* tetragonal CrO2(101)/SiC(110) [F-43m]: ML-r2SCAN+rVV10 potential step due to the interface dipole 0.3 eV
* Pm-3m SrTl(110) on I4/mcm SrS2(112): ML-r2SCAN+rVV10 potential step due to the interface dipole 0.3 eV
* Pm-3m YZn(110) on Ia-3 Y2O3(110): ML-r2SCAN+rVV10 potential step due to the interface dipole 2.3 eV
* tetragonal CdZnTe2(112) [zincblende (110)]/cubic GaN(110): ML-r2SCAN+rVV10 potential step due to the interface dipole 0.1 eV
* R-3m Ba3Nb2O8(0001) on R-3 In6WO12(0001): ML-r2SCAN+rVV10 potential step due to the interface dipole -2.0 eV
* P4/nmm BiOBr(001) on P21/c Ba2TiO4(010): ML-r2SCAN+rVV10 potential step due to the interface dipole 0.5 eV
* orthorhombic Cu2GeTe3(010)/cubic Si(100), coincidence cell 2: ML-r2SCAN+rVV10 potential step due to the interface dipole -0.2 eV
* P21/c ZrO2(111) on Pmn21 AgCd2GaS4(100): ML-r2SCAN+rVV10 potential step due to the interface dipole -0.6 eV
* cubic SrSe(100)/tetragonal GeO2(100): ML-r2SCAN+rVV10 potential step due to the interface dipole -1.3 eV
* tetragonal NaMgAs(001)/tetragonal AgTaF6(001): ML-r2SCAN+rVV10 potential step due to the interface dipole -1.0 eV
* P63/mmc BaAgP(10-10) on R-3m La2GeI2(0001): ML-r2SCAN+rVV10 potential step due to the interface dipole -0.7 eV
* cubic HfO2(111)/hexagonal AlN(10-10), coincidence cell 4: ML-r2SCAN+rVV10 potential step due to the interface dipole -0.1 eV
* columbite-type CaNb2O6(100)/cubic ZnSe(110): ML-r2SCAN+rVV10 potential step due to the interface dipole -2.6 eV
* tetragonal Nb5Si3(110)/cubic HfO2(110): ML-r2SCAN+rVV10 potential step due to the interface dipole 1.5 eV
* P-3m1 Nd2O2Se(0001) on P-4m2 InGaSb2(001) [zincblende (100)]: ML-r2SCAN+rVV10 potential step due to the interface dipole -1.0 eV
* cubic ZrC(100)/monoclinic BiVO4(010): ML-r2SCAN+rVV10 potential step due to the interface dipole -1.2 eV
* orthorhombic SrN6(001)/monoclinic Nb2O5(100): ML-r2SCAN+rVV10 potential step due to the interface dipole 0.0 eV
* I-42m Cu2CdGeTe4(110) on Fm-3m Li3Sb(111): ML-r2SCAN+rVV10 potential step due to the interface dipole 1.7 eV
* cubic CdTe(100)/tetragonal CdZnTe2(001) [zincblende (100)]: ML-r2SCAN+rVV10 potential step due to the interface dipole 0.1 eV
* P6/mmm LaZn5(10-10) on I4/mmm CsAuCl3(112): ML-r2SCAN+rVV10 potential step due to the interface dipole -2.2 eV
* I4/mmm ZrH2(101) on Fm-3m Li2O(111): ML-r2SCAN+rVV10 potential step due to the interface dipole 1.9 eV
* cubic SiGe(110)/hexagonal WSe2(0001): ML-r2SCAN+rVV10 potential step due to the interface dipole 0.1 eV
* cuprite Cu2O(111)/cubic Ge(110), coincidence cell 2: ML-r2SCAN+rVV10 potential step due to the interface dipole 0.0 eV
* Fm-3m Ag(100) on R-3 ZnSnF6(01-12): ML-r2SCAN+rVV10 potential step due to the interface dipole -1.2 eV
* Pm-3m RbCaF3(100) on P3221 SiO2(10-11), fit 2: ML-r2SCAN+rVV10 potential step due to the interface dipole -3.3 eV
* hexagonal WSe2(0001)/cubic pyrochlore Ca2Ta2O7(110): ML-r2SCAN+rVV10 potential step due to the interface dipole -0.2 eV
* MAX-phase Zr2InN(0001)/cubic GaAs(100): ML-r2SCAN+rVV10 potential step due to the interface dipole -0.7 eV
* Fdd2 PdF4(100) on I41/amd HfSiO4(101): ML-r2SCAN+rVV10 potential step due to the interface dipole 3.1 eV
* hexagonal Re(0001)/cubic KCl(100): ML-r2SCAN+rVV10 potential step due to the interface dipole 2.4 eV
* cubic Rb2O(111)/orthorhombic Sr3As4(110): ML-r2SCAN+rVV10 potential step due to the interface dipole -2.2 eV
* trigonal GaAsO4(0001)/tetragonal Ba2OTe(001): ML-r2SCAN+rVV10 potential step due to the interface dipole 1.8 eV
* trigonal GeO2(10-10)/monoclinic HfO2(10-1): ML-r2SCAN+rVV10 potential step due to the interface dipole 1.7 eV